Machine-learning estimates, not calculations

[ML-estimated r²SCAN+rVV10] RbYS2(0001) covered by Zn3Mo2O9(001): interface separation energy = 0.46 J m⁻²